Estimates for ideal, clean interfaces

ZrSi2(010) [Cmcm] deposited on KH(100) [Fm-3m]; surrogate r²SCAN+rVV10 (remark: this method failed a lab check: work of separation); interfacial work of separation 0.73 J m⁻²
Ta2Si(112) [I4/mcm] deposited on Th3N4(0001) [R-3m]; surrogate r²SCAN+rVV10 (remark: this method failed a lab check: work of separation); interfacial work of separation 2.37 J m⁻²
Au2O3(110) [Fdd2] deposited on InGaAs2(112) [P-4m2] [zincblende (110)]; surrogate r²SCAN+rVV10; interfacial work of separation 2.69 J m⁻²
Pm-3m TiRu(110) on P63/mmc BaAgP(10-10); surrogate r²SCAN+rVV10 (remark: this method failed a lab check: work of separation); interfacial work of separation 1.84 J m⁻²
CuAu(101)–Mo5Si3(101) (W5Si3 structure) interface; surrogate r²SCAN+rVV10 (remark: this method has passed no lab check, and failed one on pairs that react); interfacial work of separation 3.07 J m⁻²
Ti6O(0001) [P-31c] deposited on CdF2(111) [Fm-3m]; surrogate r²SCAN+rVV10 (remark: this method failed a lab check: work of separation); interfacial work of separation 3.34 J m⁻²
Fm-3m Co(111) on Pnma Ni2Si(101); surrogate r²SCAN+rVV10; interfacial work of separation 4.29 J m⁻²
BaZnO2(01-12) [P3121] deposited on BaTiO3(110) [P4mm]; surrogate r²SCAN+rVV10; interfacial work of separation 1.76 J m⁻²
Nb(100) [Im-3m] deposited on NbAs(103) [I41md]; surrogate r²SCAN+rVV10; interfacial work of separation 3.61 J m⁻²
P63/mmc Nb4AlC3(0001) on I41/amd YSi2(001); surrogate r²SCAN+rVV10; interfacial work of separation 4.04 J m⁻²
W(110) [Im-3m] deposited on Nb4O5(101) [P42/nmc]; surrogate r²SCAN+rVV10; interfacial work of separation 3.19 J m⁻²
Ni3Se2(01-12) [R32] deposited on Ca3SnO(110) [Pm-3m]; surrogate r²SCAN+rVV10 (remark: this method failed a lab check: work of separation); interfacial work of separation 1.42 J m⁻²
WSi2(101) [I4/mmm] deposited on As(0001) [R-3m]; surrogate r²SCAN+rVV10; interfacial work of separation 1.06 J m⁻²
Ga(010)–TiSi(210) (FeB structure) interface; surrogate r²SCAN+rVV10 (remark: this method has passed no lab check, and failed one on pairs that react); interfacial work of separation 2.01 J m⁻²
Na(110)–Sr-terminated SrZrO3(101) (orthorhombic perovskite structure) interface; surrogate r²SCAN+rVV10 (remark: this method failed a lab check: a work of adhesion's change between two substrates); interfacial work of separation 0.51 J m⁻²
Sr(001)–RuO2(100) (rutile structure) interface; surrogate r²SCAN+rVV10 (remark: this method has passed no lab check, and failed one on pairs that react); interfacial work of separation 3.85 J m⁻²